Machine-learning estimates for known or invented materials (not first-principles results)

When NiCuSiO4·H2O (P2_1/c) is calculated with ML-r2SCAN, the bulk modulus is 108 GPa.
We ran ML-r²SCAN+rVV10 on Ba8Na2As2Pt9 (P4/m) and found that its bulk modulus is 55 GPa.